{"compound": "NiAlO2", "space_group": "C222", "method": "ML-PBEsol+U", "remark": "without LO-TO splitting", "highest-frequency Γ mode without LO–TO splitting [cm⁻¹]": 826}